ML-r2SCAN predicts that Zr5TaC6 (space group C2/m, No. 12) has a plasma frequency of 4.58 eV. ML-r2SCAN predicts that Ta2RuSi2 (space group P4/mbm, No. 127) has a plasma frequency of 2.80 eV. ML-r2SCAN gives FeRhAu (space group Cmcm) a plasma frequency of 4.98 eV. ML-r2SCAN gives Ta3AuN (space group Cmcm, No. 63) a plasma frequency of 3.35 eV. ML-r2SCAN predicts that Ti3Mn3Nb6C5 (space group C2/m) has a plasma frequency of 2.17 eV. ML-r2SCAN gives Hf2ZnIn3 (space group P63/mmc) a plasma frequency of 3.18 eV. ML-r2SCAN gives Ca2MgPd4C3 (space group P-4m2, No. 115) a plasma frequency of 3.61 eV. ML-r2SCAN predicts that Zr2RhN (space group Cmcm, No. 63) has a plasma frequency of 3.86 eV. ML-r2SCAN, from the Fermi surface gives HfFeIn (space group Cmcm, No. 63) a mean plasma frequency of 3.15 eV. ML-r2SCAN predicts that Ru6IrPd (space group Amm2, No. 38) has a plasma frequency of 6.12 eV. ML-r2SCAN predicts that Li2ZnIn (space group P-4m2, No. 115) has a plasma frequency of 6.95 eV. ML-r2SCAN predicts that Y3Al33Zn3Si5Rh8 (space group Cmm2, No. 35) has a plasma frequency of 2.67 eV. ML-r2SCAN predicts that MnZn3 (space group Pnma, No. 62) has a plasma frequency of 3.35 eV. ML-r2SCAN predicts that Zr2Ti2Ge2B (space group C2/m, No. 12) has a plasma frequency of 2.87 eV. ML-r2SCAN predicts that La3In2AgSn4Au2 (space group Fmm2, No. 42) has a plasma frequency of 2.84 eV. ML-r2SCAN gives Ba6MnVCu4Ir2 (space group R-3m) a plasma frequency of 1.74 eV. ML-r2SCAN+rVV10 predicts that BaHfP2 (space group R-3m, No. 166) has a plasma frequency of 1.89 eV. ML-r2SCAN predicts that Pt9InSn2 (space group P4/mmm, No. 123) has a plasma frequency of 2.45 eV. ML-r2SCAN gives CeHf3Co5Mo3P6 (space group Cmcm) a plasma frequency of 1.78 eV. ML-r2SCAN predicts that La3In3Cu13Pd2Pt12 (space group P1, No. 1) has a plasma frequency of 3.05 eV. ML-r2SCAN gives Ba3Pt2Sn7 (space group Cmmm, No. 65) a plasma frequency of 3.71 eV. an ML model of the bands' velocities (r2SCAN, with PBEsol's spin-orbit correction) predicts that MoTa (space group Cmmm, No. 65) has a plasma energy in r2SCAN of 7.43 eV. ML-r2SCAN gives Hf3Mg2C4 (space group R-3m) a plasma energy in r2SCAN of 2.87 eV. ML-r2SCAN gives TiNi5Al2 (space group I4/mmm, No. 139) a plasma frequency of 3.24 eV. ML-r2SCAN predicts that CaTi2P2O (space group P4/mmm, No. 123) has a plasma frequency of 2.36 eV. ML-r2SCAN+rVV10 gives CsAmS2 (space group R-3m, No. 166) a plasma frequency of 1.26 eV. ML-r2SCAN predicts that MoNi5Pt6 (space group Cmmm, No. 65) has a plasma frequency of 4.07 eV. ML-r2SCAN predicts that Ti3TaIn2 (space group P4/mmm, No. 123) has a plasma frequency of 2.71 eV. ML-r2SCAN predicts that Ca2LaAg6 (space group P6/mmm, No. 191) has a plasma frequency of 4.61 eV. ML-r2SCAN predicts that LaY2Co (space group Cmcm) has a plasma frequency of 2.14 eV. ML-r2SCAN gives Hf2SnP (space group R3m, No. 160) a plasma frequency of 4.54 eV. ML-r2SCAN, from the Fermi surface gives TiAlC2 (space group R-3m, No. 166) a mean plasma frequency of 5.32 eV.